Surrogate-model predictions

{"compound": "wurtzite GaN", "system": "extra Mn atom between lattice sites paired with one Li atom in an interstitial position at nearest-neighbour distance", "method": "ML-HSE06", "binding energy of the pair in charge state +3 [eV]": -0.71}
{"compound": "monoclinic HfO2", "space_group": "P21/c", "system": "nitrogen at an oxygen site beside nitrogen at an oxygen site", "method": "ML-HSE06", "reaction energy gain for N_O(+2) + N_O(+2) → N_O–N_O(+4) [eV]": 2.91}
{"compound": "4H-SiC", "system": "pair made of a substitutional vanadium impurity at the Si site and a substitutional vanadium impurity at the Si site", "method": "ML-HSE06", "binding energy E_b for vanadium_Si′ + vanadium_Si′ ⇌ (vanadium_Si-vanadium_Si)′′ (isolated defects minus complex) [eV]": -0.22}
{"compound": "C", "space_group": "Fd-3m", "system": "Cl on C's site next to Se on C's site", "method": "surrogate HSE06", "binding energy for Cl_C(-1) + Se_C(0) → Cl_C–Se_C(-1) [eV]": 4.79}
{"compound": "rhombohedral YOF", "system": "mobile interstitial Sb, q = +1", "method": "surrogate HSE06", "energy barrier for diffusion (excluding formation) [eV]": 1.42}
{"compound": "diamond-cubic Ge", "space_group": "Fd-3m", "system": "zinc replacing a germanium atom next to a Ni_i interstitial", "method": "ML-estimated HSE06", "neutral complex dissociation energy [eV]": 0.74}
{"compound": "beta-Ga2O3", "system": "lanthanum at a gallium site paired with a Te_O substitution", "method": "surrogate HSE06", "remark": "shallow levels aren't counted", "+5/+4 transition level relative to the CBM (downward) [eV]": 3.73}
{"compound": "zinc-blende GaAs", "space_group": "F-43m", "system": "substitutional Cl on the As site as a nearest neighbour of Al on the Ga sublattice", "method": "estimated HSE06", "binding energy of the complex formed via Al_Ga(0) + Cl_As(0) → Al_Ga–Cl_As(0) [eV]": 0.36}
{"compound": "sinoite (Si2N2O)", "system": "Ba substituting for Si and the F interstitial on neighbouring sites", "method": "estimated HSE06", "fixed-charge binding energy (q = -5) [eV]": -0.83}
{"compound": "orthorhombic YF3", "system": "interstitial S atoms with charge 0", "method": "ML-predicted HSE06", "long-range migration barrier [eV]": 0.69}
{"compound": "diamond cubic Si", "space_group": "Fd-3m", "system": "1NN complex of the Te_Si substitutional defect with the Ti_Si substitutional defect", "method": "surrogate HSE06", "remark": "shallow levels aren't counted", "thermodynamic charge transition level (+2/+1) from the valence band [eV]": 0.66}
{"compound": "Al2O3", "system": "Br atom at an interstitial site [+3], θ-phase", "method": "ML-HSE06", "diffusion barrier [eV]": 1.12}
{"compound": "bulk 2H-WSe2", "system": "Ti-on-W substitution as a nearest neighbour of Sr on the W sublattice", "method": "estimated HSE06", "remark": "shallow levels aren't counted", "transition level above valence band (-2/-3) [eV]": 1.34}
{"compound": "ZB InP", "system": "Re_In substitutional defect in the first coordination shell of Fe on the In sublattice", "method": "surrogate HSE06", "binding energy (positive if they attract) (Fe_In(-1) + Re_In(0) → Fe_In–Re_In(-1)) [eV]": 0.09}
{"compound": "rhombohedral LaAlO3", "system": "complex of Be in place of one Al atom and Mg on the La site", "method": "estimated HSE06", "remark": "shallow levels aren't counted", "+1/0 thermodynamic level (from VBM) [eV]": 0.54}
{"compound": "hexagonal La2O3", "system": "extra K atom between lattice sites with F at an interstitial site as its nearest neighbour", "method": "ML-estimated HSE06", "binding energy (positive if they attract) (Fermi level at mid-gap) [eV]": 0.46}